Estimates for ideal, clean interfaces

monoclinic TaAs$_2$(20$\bar{1}$)/rhombohedral Y$_2$C(10$\bar{1}$4) interface; ML-r2SCAN+rVV10; work per unit area to separate the interface into two free surfaces 2.48 J m-2
Pm-3n Nb3Sn(110) on F-43m ZnS(110); ML-r2SCAN+rVV10 (remark: this method failed a lab check: work of separation); work per unit area to separate the interface into two free surfaces 2.6 J m-2
α-Al(111)/CsCl-type TbZn(100) interface; ML-r2SCAN+rVV10; work per unit area to separate the interface into two free surfaces 2.51 J m-2
CrB-type NiB(010)/hexagonal CrSb(0001) interface; ML-r2SCAN+rVV10; work per unit area to separate the interface into two free surfaces 3.28 J m-2